Machine-learning estimates for real and hypothetical materials (not calculations)

| Compound | Symmetry | Theory | Elastic constant C44 [GPa] |
|---|---|---|---|
| Y3Ti2O4N3 | I-4m2, #119 | ML-r2SCAN | 106.9 |
| Sb5Se6 | P-31c, #163 | ML-r2SCAN | 14.7 |
| CAu3 | I4/mmm, #139 | ML-r2SCAN | 25.8 |
| Lu3La5O12 | P1, #1 | ML-r2SCAN | 55.4 |
| Cl2Ag | Pnma, #62 | ML-r2SCAN | 8.9 |
| BaSrY2Mg2 | P4mm, #99 | ML-r2SCAN | 17.7 |
| DyRhGa4 | Cmcm, #63 | ML-r2SCAN | 44.9 |
| Ga6CuPd2Pt4Rh3 | Fm-3m, #225 | ML-r2SCAN | 68.0 |
| Rh2SnGe | P2/m, #10 | ML-r2SCAN | 68.8 |
| Ba3Cu2Cd2P4 | P-3m1, #164 | ML-r2SCAN | 35.7 |
| Pd8InSe2 | C2/m | ML-r2SCAN | 40.2 |
| La2YRhF12 | C2/m, #12 | ML-r2SCAN | 34.2 |
| LaAg2Zn3 | P6/mmm, #191 | ML-r2SCAN | 36.9 |
| Ca2MoO3(SeO3) | P21/c | ML-r2SCAN | 33.3 |
| LaAl9Ga2Cu12Pt | P4/nmm, #129 | ML-r2SCAN | 70.7 |
| Hg2ZnPuO6 | R3 | ML-r2SCAN | 20.7 |